Learned estimates of DFT results for real and hypothetical materials (not simulated directly).

- amorphous Ga16Ge6Se78: ML-r2SCAN with HSE06's shift (remark: a learned potential made the glass; this method failed a lab check) estimated Tauc band gap 1.42 eV